We used a machine-learned model to estimate what the named method would give for every value below; these are not calculations or measurements. Some random noise has been added.

For the pair binding energy (neutral pair from neutral constituents, > 0 is attractive) for Ca on Si's site next to Pd on Si's site in diamond cubic Si (Fd-3m), the estimated hybrid DFT (HSE06) value is 2.1 eV.
In the estimated hybrid DFT (HSE06) description of O_Si–Li_Ge in zincblende Si₀.₅Ge₀.₅ (ordered arrangement of the alloy atoms), the pair binding energy for neutral defects (energy cost of separating the pair) is about 3.02 eV.
For the Ge_Si-Agᵢ complex in Si, we find the estimated hybrid DFT (HSE06) pair binding energy (neutral defects, isolated defects minus complex) to be 0.4 eV.
For reference, the estimated r2SCAN+rVV10 relaxed work of separation (impurity left on the energetically preferred surface) for Cd (0001) on LiNbO3 (11-20) with 4.9 atoms/nm² of titanium where the two meet (remark: this method failed a lab check: a work of adhesion's change between two substrates) is 0.8 J m-2.
With the estimated hybrid DFT (HSE06) functional, the total binding energy (neutral cluster relative to all its separate neutral parts, positive if bound) for a monovacancy with two Al and two S substituted in its first shell in diamond cubic elemental silicon works out to 6.99 eV.
The entry for the H_i defect at the junction of WGe2 and Si (110) (remark: an idealized interface) records the estimated DFT (r2SCAN) segregation energy (best interface site versus semiconductor bulk, negative values favour pile-up) as about -1.17 eV.
The predicted relaxed film-substrate work of separation for Cd (0001)/B-terminated HfB2 (0001) with 13.7 atoms of oxygen per square nanometre between film and substrate (remark: this method has passed no lab check, and failed one on pairs that react), using estimated r2SCAN+rVV10, is about 0.52 J m-2.
Density functional theory with estimated DFT (r2SCAN) puts the interfacial dopant segregation energy for an extra boron atom between lattice sites at the Si (001) face beneath a layer of YNi (remark: an idealized interface) at -4.0 eV.
Estimated DFT (r2SCAN) puts the relaxed separation work (lower of the values for leaving the impurity on the film or on the substrate) for Ca (001) on β-gallia-type Ga2O3 (100) with 8.0 titanium atoms per square nanometre where the two meet (remark: not checked against measurements) at 1.73 J m-2.
Turning to an interface between La2Ni3 (relaxed from COD 1540869) and Si (110) containing the carbon interstitial (remark: an idealized interface), the estimated DFT (r2SCAN) dopant segregation energy (positive if the dopant prefers the semiconductor interior to every interface site) amounts to -2.8 eV.
Density functional theory with estimated DFT (r2SCAN) puts the relaxed work of separation for a layer of Bi (0001) on a substrate of MgB-terminated MgB2 (10-14) with 7.8 atoms/nm² of nitrogen sandwiched between them (remark: not checked against measurements) at 0.3 J m-2.
Based on estimated DFT (r2SCAN), the work of adhesion (energy per area to part the interface into relaxed surfaces, leaving the impurity where the energy is lower) for ThO2 (111) coated with Rh (001), with fluorine at a dose of 4.6e14 cm^-2 at the boundary (remark: not checked against measurements) is estimated at about 0.89 J m-2.
The estimated r2SCAN+rVV10 number for the relaxed work of adhesion of an interface holding 10.4 atoms/nm² of fluorine between Cu3Au (111) and VB (101) (remark: this method has passed no lab check, and failed one on pairs that react) is about 0.56 J m-2.
When an extra zinc atom between lattice sites at an interface site in the Gd5Si3/Si (111) stack (remark: an idealized interface) is treated with estimated DFT (r2SCAN), the energy of segregation (dopant at the optimal interface site minus dopant in the semiconductor) is -2.29 eV.
The table lists the estimated r2SCAN+rVV10 relaxed interfacial work of separation for a film of Mo (110) on LaAlO3 (10-10) with 3.6e14 atoms/cm² of boron at the interface (remark: this method failed a lab check: a work of adhesion's change between two substrates) as 1.6 J m-2.
For a substitutional arsenic atom at the interface of Si (111) with an overlayer of Ti3Rh5 (relaxed from COD 1523696) (remark: an idealized interface), we find the estimated DFT (r2SCAN) interface segregation energy to be -0.7 eV.
Going by estimated hybrid DFT (HSE06), the binding energy of the complex for neutral pair from neutral constituents (positive if bound) for a scandium interstitial defect next to a tantalum interstitial defect (Sc(i)–Ta(i)) in Si should be about 1.5 eV.
